Estimated by a model fitted to DFT

tetragonal FePt(101)/tetragonal Ta5Si3(110) stack / surrogate r2SCAN+rVV10 / work of separation per unit area 4.17 J/m^2
hexagonal Y5Ge3(10-10)/cubic ErNiSb(110) stack / surrogate r2SCAN+rVV10 (remark: this method failed a lab check: work of separation) / work of separation per unit area 2.29 J/m^2
cubic BN(110)/monoclinic InTaO4(110) stack / surrogate r2SCAN+rVV10 / work of separation per unit area 1.93 J/m^2
P63/mcm Ti5Si3(10-10) on F-43m TiPtGe(110) / surrogate r2SCAN+rVV10 (remark: this method failed a lab check: work of separation) / work of separation per unit area 3.85 J/m^2
tetragonal Zr5Te4(100)/cubic Bi4Ge3O12(110) stack / surrogate r2SCAN+rVV10 (remark: this method failed a lab check: work of separation) / work of separation per unit area 1.04 J/m^2
cubic BaSnO3(110)/rhombohedral KLaS2(10-14) stack / surrogate r2SCAN+rVV10 / work of separation per unit area 0.88 J/m^2
tetragonal V3S(100)/tetragonal Ta2Ni(110) stack / surrogate r2SCAN+rVV10 / work of separation per unit area 4.56 J/m^2
cubic NaF(100)/orthorhombic YCuS2(100) stack / surrogate r2SCAN+rVV10 / work of separation per unit area 0.46 J/m^2
trigonal Ta2N(10-10)/rhombohedral Al2O3(01-12) stack / surrogate r2SCAN+rVV10 (remark: this method failed a lab check: work of separation) / work of separation per unit area 2.8 J/m^2
P63/mmc Tm(0001) on I41md TaAs(101) / surrogate r2SCAN+rVV10 / work of separation per unit area 3.79 J/m^2
rhombohedral Bi2GeTe4(0001)/rhombohedral NaLuS2(0001) stack / surrogate r2SCAN+rVV10 / work of separation per unit area 0.33 J/m^2
P-3m1 La2O3(0001) on R-3m B6O(10-11) / surrogate r2SCAN+rVV10 / work of separation per unit area 2.68 J/m^2
hexagonal Ta2AlC(0001)/cubic HoHg(110) stack / surrogate r2SCAN+rVV10 / work of separation per unit area 3.3 J/m^2
tetragonal MgF2(101)/orthorhombic NaMgF3(001) stack / surrogate r2SCAN+rVV10 / work of separation per unit area 0.73 J/m^2
tetragonal V3B2(100)/cubic TbMg(110) stack / surrogate r2SCAN+rVV10 / work of separation per unit area 2.99 J/m^2
orthorhombic GeS(100)/hexagonal BeO(10-10) stack / surrogate r2SCAN+rVV10 / work of separation per unit area 0.5 J/m^2